{"formula": "BaCaBeSbP", "sg": "Cmc21", "xc": "ML-r2SCAN+rVV10", "phonon free energy at 600 K [meV/atom]": -147}
{"formula": "CaFe2O4-type BaDy2S4", "xc": "ML-r2SCAN", "phonon free energy at 600 K [meV/atom]": -157}
{"formula": "KZn2(LaO3)Cl2", "sg": "Amm2", "xc": "ML-r2SCAN", "phonon free energy at 600 K [meV/atom]": -129}
{"formula": "BaSr2MgSi2O8", "sg": "P-3m1", "xc": "ML-r2SCAN", "phonon free energy at 600 K [meV/atom]": -46}
{"formula": "Pt2SnS6", "sg": "C2/m", "xc": "ML-r2SCAN+rVV10", "phonon free energy at 600 K [meV/atom]": -103}
{"formula": "SrCaGa6GeSe12", "sg": "C2", "xc": "ML-r2SCAN", "phonon free energy at 600 K [meV/atom]": -186}
{"formula": "α-ZnCl2", "xc": "ML-r2SCAN+rVV10", "phonon free energy at 600 K [meV/atom]": -170}
{"formula": "Pt3Mg", "sg": "Pm-3m", "xc": "ML-r2SCAN", "phonon free energy at 600 K [meV/atom]": -176}
{"formula": "AuAl2", "sg": "I4/mcm", "xc": "ML-r2SCAN", "phonon free energy at 600 K [meV/atom]": -147}
{"formula": "EuIr2P2", "sg": "P3221", "xc": "ML-r2SCAN", "phonon free energy at 600 K [meV/atom]": -137}
{"formula": "SrZnO2", "sg": "Pnma", "xc": "ML-r2SCAN", "phonon free energy at 600 K [meV/atom]": -90}
{"formula": "Pt3O4", "sg": "Pm-3n", "xc": "ML-r2SCAN", "phonon free energy at 600 K [meV/atom]": -57}
{"formula": "ordered K3Rb3Sr0.25Ca0.75Br8", "sg": "P-1", "xc": "ML-r2SCAN+rVV10", "phonon free energy at 600 K [meV/atom]": -259}
{"formula": "BeSiSb2", "sg": "I-42d", "xc": "ML-r2SCAN", "phonon free energy at 600 K [meV/atom]": -111}
{"formula": "YTeCl", "sg": "P4/nmm", "xc": "ML-r2SCAN+rVV10", "phonon free energy at 600 K [meV/atom]": -185}
{"formula": "IrTe", "sg": "P4/nmm", "xc": "ML-r2SCAN+rVV10", "phonon free energy at 600 K [meV/atom]": -198}